Estimates for ideal, clean interfaces

Compound & Theory & Remark & Work per unit area to separate the interface into two free surfaces [J/m²] \\
\hline
Pm-3m ThTe(110) on P213 ZrOS(110) & ML-predicted r2SCAN+rVV10 & this method failed a lab check: work of separation & 1.77 \\